Calculated results with some random noise added

compound	symmetry	case	theory	remark	complex binding energy, Ca_Hf(0) + W_Hf(+2) + h⁺ → Ca_Hf–W_Hf(+3) [eV]
monoclinic HfO2	P21/c	calcium replacing a hafnium atom paired with a tungsten atom occupying a hafnium site	approximate HSE06	the host may rearrange around Ca_Hf–W_Hf(+3); the host may rearrange around Ca_Hf(0)	0.68